ordered Tc3Ge0.5Si0.5 (space group P4/mmm, tetragonal), neutral vacancy on the germanium sublattice, Ge-rich limit by ML-DFT-r2SCAN => formation enthalpy 2.64 eV
LuTiN2 (space group I4/mmm), neutral N vacancy, N-rich by ML-DFT-r2SCAN => formation enthalpy 3.65 eV
Ca3Mn2Si4O14 (space group C2/c, monoclinic), neutral vacancy on the manganese sublattice, Mn-rich limit by ML-r²SCAN+U => formation enthalpy 7.26 eV
Sr5Ge3 (space group I4/mcm, tetragonal), neutral vacancy on the germanium sublattice, Ge-rich limit by ML-DFT-r2SCAN => formation enthalpy 2.02 eV
La4Ir3Ge (space group Pmm2, orthorhombic), neutral vacancy on the iridium sublattice, Ir-rich limit by ML-DFT-r2SCAN => formation enthalpy 0.94 eV
ordered Hf0.5Zr0.5O2 (space group P2_12_12_1, orthorhombic), neutral vacancy on the oxygen sublattice, O-rich limit by ML-r²SCAN+rVV10 => formation enthalpy 6.67 eV
Ca3Ti2O7 (space group Cmcm, orthorhombic), neutral vacancy on the calcium sublattice, Ca-rich limit by ML-DFT-r2SCAN => formation enthalpy 9.00 eV
PbLa2ZrO7 (space group Ama2), neutral O vacancy, O-rich by ML-DFT-r2SCAN => formation enthalpy 1.96 eV
Zn3S (space group P6_322, hexagonal), neutral vacancy on the zinc sublattice, Zn-rich limit by ML-DFT-r2SCAN => formation enthalpy -0.13 eV
TiLu3C4 (space group Pm-3m, cubic), neutral vacancy on the lutetium sublattice, Lu-rich limit by ML-DFT-r2SCAN => formation enthalpy 5.51 eV
AgZn2AlO4 (space group I-42m, tetragonal), neutral vacancy on the zinc sublattice, Zn-rich limit by ML-DFT-r2SCAN => formation enthalpy 5.14 eV
Hf3Pd2RhInNi2 (space group P3m1, trigonal), neutral vacancy on the rhodium sublattice, Rh-rich limit by ML-DFT-r2SCAN => formation enthalpy 2.37 eV
BaNdGaO4 (space group I4mm, tetragonal), neutral vacancy on the oxygen sublattice, O-rich limit by ML-DFT-r2SCAN => formation enthalpy 5.31 eV
La4Mg3Fe2 (space group P2/m, monoclinic), neutral vacancy on the iron sublattice, Fe-rich limit by ML-DFT-r2SCAN => formation enthalpy 0.46 eV
Ra3Ti2O7 (space group Fmm2, orthorhombic), neutral vacancy on the oxygen sublattice, O-rich limit by ML-DFT-r2SCAN => formation enthalpy 5.54 eV
Co3Tl2Se2 (space group R-3m, rhombohedral), neutral vacancy on the selenium sublattice, Se-rich limit by ML-DFT-r2SCAN => formation enthalpy 2.42 eV